Predictions of a model fitted to DFT (not simulated directly):

We ran ML-r²SCAN on La3Ru in Pnma and found that its Debye temperature of the mean phonon frequency is 144 K. When Ga15Bi5S6O4 in P-6m2 is calculated with ML-r2SCAN+rVV10, the elastic constant (C33) is 63 GPa. We ran ML-r²SCAN on orthorhombic Ba3Au9Pd2 in Immm, No. 71 and found that its cohesive energy with spin-orbit coupling is 3.85 eV/atom. We ran ML-r2SCAN+U on orthorhombic Zn2Mn3S8 in C2221, No. 20 (T = 300 K) and found that its median free path (heat carriers) is 126 nm. We ran ML-r²SCAN on Ta7In2C6 in P-3m1 and found that its reflectance (633 nm) is 55.9 %. We ran ML-r²SCAN on cubic Sc3Ni6Ga2 in Im-3m, No. 229 and found that its density is 6.65 g/cm³. When orthorhombic NaCN (sodium cyanide) in Pmmn, No. 59 is calculated with ML-r2SCAN + spin-orbit coupling, the conduction spin splitting coefficient α is 0.0000 eV Å. When monoclinic C9H15N9OZn in Cc, No. 9 is calculated with ML-r2SCAN+rVV10, the distance to the next conduction band is 0.00 eV.